the Be3Zr2O7(001) surface [P-42_1m] (from the bulk band edges) was studied in ML-DFT-r2SCAN, where its IP equals 6.97 eV. The (11-20) surface of Rb3Rh2I9 [R-3c] (from the bulk band edges) was studied in ML-DFT-HSE06, where its IP equals 5.70 eV. Within ML-DFT-r2SCAN, the Sr9YHf3Ti6N19(1-12) surface [P-1] (from the bulk band edges) is found to have an IP of 3.14 eV. the Ba2NiN2(110) surface [I4/mmm] (from the bulk band edges) was studied in ML-DFT-HSE06, where its IP equals 3.76 eV. the CsBaF3(201) surface [Pnma] (from the bulk band edges) was studied in ML-DFT-r2SCAN, where its IP equals 6.68 eV. Within ML-DFT-r2SCAN, the Li3Pb2NpS6(20-1) surface [C2/m] (from the bulk band edges) is found to have an IP of 5.00 eV. Within ML-DFT-r2SCAN, the Th2Ta2O9(111) surface [C222_1] (from the bulk band edges) is found to have an IP of 6.84 eV. the BaYScZrO6(10-11) surface [R3] (from the bulk band edges) was studied in ML-DFT-HSE06, where its IP equals 5.94 eV. Within ML-DFT-HSE06, the (1-10) surface of Na2CaP2O7 [P-1] (from the bulk band edges) is found to have an IP of 7.40 eV. the Nb2O5(001) surface [C2/m] (from the bulk band edges) was studied in ML-DFT-HSE06, where its IP equals 9.38 eV. The (013) surface of Sr3LaWN5 [P2/c] (from the bulk band edges) was studied in ML-DFT-HSE06, where its IP equals 2.92 eV. Within ML-DFT-HSE06, the LiInMo2O8(01-18) surface [R-3] (from the bulk band edges) is found to have an IP of 9.46 eV. Within ML-DFT-HSE06, the (01-12) surface of Sr2MgC6O6N6 [R-3] (from the bulk band edges) is found to have an IP of 7.58 eV. the CoVO4(101) surface [I4_1/a] (from the bulk band edges) was studied in ML-DFT-r2SCAN, where its IP equals 7.64 eV. the LiFeSi2O6 pyroxene(010) surface [P2_1/c] (from the bulk band edges) was studied in ML-DFT-HSE06, where its IP equals 8.67 eV. the SrCa8As6(11-20) surface [R-3] (from the bulk band edges) was studied in ML-DFT-HSE06, where its IP equals 3.38 eV.